None of the values below was calculated or measured; each is a machine-learned estimate of what the named method would yield. Some random noise has been added.

System: the B_{i}–H_{i} complex in α-tin monoxide (P4/nmm, #129); functional: ML-predicted HSE06; association energy for neutral pair from neutral constituents (> 0 is attractive): 1.82 eV.
If you need the neutral-pair binding energy (positive when the pair is more stable than its separate neutral parts) for an adsorbed Cr atom adjacent to a vacancy on the Se sublattice in 1L-MoSe2, ML-predicted HSE06 gives 2.0 eV.
For iron incorporated on the boron sublattice complexed with a nitrogen vacancy (Fe(B)–V(N)) in c-boron nitride, the E_bind (> 0 is attractive) for neutral defects at the ML-predicted HSE06 level of theory is 2.7 eV.
Turning to Br on O's site next to Ru on Ti's site in rutile TiO2 (P42/mnm), the ML-predicted HSE06 pair binding energy (positive means attraction) for neutral pair from neutral constituents amounts to about 2.9 eV.
We report the ML-predicted HSE06 binding energy (cost of moving the two defects far apart, all species neutral) for 1L-WS2 with a single Fe adatom sitting right next to a single Nb adatom as 2.68 eV.
Within ML-predicted HSE06, the neutral-pair binding energy (positive when the pair is more stable than its separate neutral parts) for an adsorbed Mn atom next to an added Cr atom on top of the layer in 1L-MoTe2 comes to -0.26 eV.
Going by ML-predicted HSE06, the E_bind (neutral pair from neutral constituents, energy released on pairing) for a defect pair of a P atom occupying a Te lattice site and an Y atom occupying a Zn lattice site in ZnTe should be about 2.4 eV.
The binding energy (positive if they attract) (between neutral defects) that ML-predicted HSE06 assigns to the Ni_Ga-Ptᵢ associate in monoclinic gallium sesquioxide is 1.1 eV.
For Se on S's site next to interstitial W in 2H-WS2 (P63/mmc), we find the ML-predicted HSE06 Eb (neutral defects, positive = bound) to be -0.08 eV.
Density functional theory with ML-predicted HSE06 puts the defect-pair binding energy for substitutional S on the Se site immediately neighbouring the Sc-on-W substitution in 1L-WSe2 (remark: all defects neutral) at 0.69 eV.
For a defect pair of a cobalt interstitial defect and a tantalum interstitial defect in zinc blende GaAs, we find the ML-predicted HSE06 binding energy (positive if they attract) (between neutral defects) to be 1.5 eV.
If you need the pair binding energy (isolated defects minus complex) for neutral defects for C on O's site next to interstitial Ag in rutile SnO2 (P42/mnm), ML-predicted HSE06 gives 2.56 eV.
Note that the ML-predicted HSE06 E_b (neutral defects, positive if bound) for Sb incorporated on the Hf sublattice complexed with Zn incorporated on the Hf sublattice in HfSiO4 (I4_1/amd, no. 141) is about 5.3 eV.
ML-predicted HSE06 | a Sb atom occupying a N lattice site next to a Re atom occupying a Ga lattice site in wurtzite GaN (P6₃mc) | pair binding energy (positive = bound) for neutral defects | about 1.96 eV
With exchange and correlation described by ML-predicted HSE06, the Eb for neutral defects (isolated defects minus complex) for the O(i)-Mn(i) complex in zircon-type hafnium orthosilicate is 4.46 eV.
If you need the binding energy for neutral defects (> 0 is attractive) for the vacancy-H pair (VBe–HO) in wurtzite beryllia, ML-predicted HSE06 gives 2.6 eV.
Density functional theory with ML-predicted HSE06 puts the E$_{b}$ (positive if bound) for neutral pair from neutral constituents for a pair made of substitutional boron on the strontium site and a silver interstitial defect in tetragonal SrTiO$_{3}$ (I4/mcm) at 3.4 eV.
